Estimates from a network trained on simulations for possibly hypothetical materials (not first-principles results):

Calculations on the Td-MoTe2/ML TiS3 junction with ML-r2SCAN+rVV10 with HSE06 band edges (remark: this method failed a lab check) yield an electron Schottky barrier of 0.3 eV.
With ML-r2SCAN+rVV10 with HSE06 band edges, we obtain for the PtTe/ML BiOBr junction (remark: this method failed a lab check) an electron Schottky barrier of 0.0 eV.
With ML-r2SCAN+rVV10 with HSE06 band edges, we obtain for the PtTe2/ML WSSe (Se side down) junction (remark: this method failed a lab check) an electron Schottky barrier of 1.0 eV.
With ML-r2SCAN+rVV10 with HSE06 band edges, we obtain for monolayer PtTe2 on TaS2 (remark: this method failed a lab check) an electron Schottky barrier of 1.1 eV.
Calculations on the PdBi2/ML MoSSe (Se side down) junction with ML-r2SCAN+rVV10 with HSE06 band edges (remark: this method failed a lab check) yield an electron Schottky barrier of 0.5 eV.
With ML-r2SCAN+rVV10 with HSE06 band edges, we obtain for the Mo(111)/ML Bi2Se3 junction (remark: this method failed a lab check) an electron Schottky barrier of -0.6 eV.
Calculations on the VS2/ML BiOBr junction with ML-r2SCAN+rVV10 with HSE06 band edges (remark: this method failed a lab check) yield an electron Schottky barrier of 0.8 eV.
With ML-r2SCAN+rVV10 with HSE06 band edges, we obtain for the Co(10-10)/ML BiOCl junction (remark: this method failed a lab check) an electron Schottky barrier of -0.4 eV.
With ML-r2SCAN+rVV10 with HSE06 band edges, we obtain for monolayer α-In2Se3 (tetrahedral In down) on Td-MoTe2 (remark: this method failed a lab check) an electron Schottky barrier of 0.8 eV.
Calculations on the CoSi2(111)/ML WSSe (S side down) junction with ML-r2SCAN+rVV10 with HSE06 band edges (remark: this method failed a lab check) yield an electron Schottky barrier of 1.1 eV.
Calculations on the Nb(110)/ML PdSe2 junction with ML-r2SCAN+rVV10 with HSE06 band edges (remark: this method failed a lab check) yield an electron Schottky barrier of 1.1 eV.
With ML-r2SCAN+rVV10 with HSE06 band edges, we obtain for the Cd(0001)/ML arsenene junction (remark: this method failed a lab check) an electron Schottky barrier of 0.5 eV.
With ML-r2SCAN+rVV10 with HSE06 band edges, we obtain for the Ir(111)/ML phosphorene junction (remark: this method failed a lab check) an electron Schottky barrier of 0.4 eV.
With ML-r2SCAN+rVV10 with HSE06 band edges, we obtain for monolayer Bi2Te3 on Ta2Se (remark: this method failed a lab check) an electron Schottky barrier of -0.7 eV.
With ML-r2SCAN+rVV10 with HSE06 band edges, we obtain for the TaS2/ML MoTe2 junction (remark: this method failed a lab check) an electron Schottky barrier of 1.4 eV.
Calculations on monolayer PtTe2 on Hf(0001) with ML-r2SCAN+rVV10 with HSE06 band edges (remark: this method failed a lab check) yield an electron Schottky barrier of 1.0 eV.
Calculations on the Sn(101)/ML BiOBr junction with ML-r2SCAN+rVV10 with HSE06 band edges (remark: this method failed a lab check) yield an electron Schottky barrier of -0.4 eV.
With ML-r2SCAN+rVV10 with HSE06 band edges, we obtain for the In(001)/ML PtTe2 junction (remark: this method failed a lab check) an electron Schottky barrier of 0.7 eV.
With ML-r2SCAN+rVV10 with HSE06 band edges, we obtain for monolayer InSe on TaSe2 (remark: this method failed a lab check) an electron Schottky barrier of 1.4 eV.
With ML-r2SCAN+rVV10 with HSE06 band edges, we obtain for monolayer PdSe2 on NiSi2(110) (remark: this method failed a lab check) an electron Schottky barrier of 1.0 eV.
With ML-r2SCAN+rVV10 with HSE06 band edges, we obtain for the PtTe2/ML PdSe2 junction (remark: this method failed a lab check) an electron Schottky barrier of 0.8 eV.
With ML-r2SCAN+rVV10 with HSE06 band edges, we obtain for monolayer h-BN on Fe(100) (remark: this method failed a lab check) an electron Schottky barrier of 1.8 eV.
With ML-r2SCAN+rVV10 with HSE06 band edges, we obtain for the Re(10-10)/ML arsenene junction (remark: this method failed a lab check) an electron Schottky barrier of 1.0 eV.
With ML-r2SCAN+rVV10 with HSE06 band edges, we obtain for the Pd(110)/ML HfSe2 junction (remark: this method failed a lab check) an electron Schottky barrier of 0.4 eV.